- orthorhombic AsGaHgS in Pmn21, no. 31, Hg-site Li (Li_Hg): ML-DD-RSH-CAM (remark: further charges may be stable) E(0/−) - E_VBM 0.0 eV
- YTa2NbO6 in Cm, V on Nb's site: ML-DD-RSH-CAM (remark: further charges may be stable) E(0/−) - E_VBM 0.6 eV
- monoclinic Ca3Ga2P4 in C2/c, no. 15, P-site O (O_P): ML-HSE06 (remark: further charges may be stable) E(0/−) - E_VBM 0.9 eV
- orthorhombic Li14O14Pb3Rb2 in Immm, no. 71, Li-site Cr (Cr_Li): ML-r²SCAN with HSE06 band edges (remark: further charges may be stable) E(0/−) - E_VBM 3.0 eV
- triclinic BrCl2In in P-1, no. 2, Cl-site S (S_Cl): ML-r²SCAN+rVV10 with HSE06 band edges (remark: further charges may be stable) E(0/−) - E_VBM 2.0 eV
- rhombohedral In3O6Rh in R-3, no. 148, In-site Ni (Ni_In): ML-r²SCAN with HSE06 band edges (remark: further charges may be stable) E(0/−) - E_VBM 1.4 eV
- MgZn3Se4 in I-42m, Zn on Se's site: ML-r²SCAN with HSE06 band edges (remark: further charges may be stable) E(0/−) - E_VBM 2.4 eV
- Nb2SiTe4 in P21/c, N on Te's site: ML-HSE06 (remark: further charges may be stable) E(0/−) - E_VBM 0.2 eV
- monoclinic BaS2 in C2/c, no. 15, S-site As (As_S): ML-HSE06 (remark: further charges may be stable) E(0/−) - E_VBM 1.6 eV
- triclinic Ag15Ga16S8Se24Tl in P1, no. 1, missing S atom (v_S): ML-DD-RSH-CAM (remark: further charges may be stable) E(0/−) - E_VBM 1.6 eV
- CaSO4 in Cmcm, C on O's site: ML-HSE06 (remark: further charges may be stable) E(0/−) - E_VBM 5.0 eV
- tetragonal CrGeSe4 in I-4, no. 82, missing Se atom (v_Se): ML-HSE06 (remark: further charges may be stable) E(0/−) - E_VBM 0.9 eV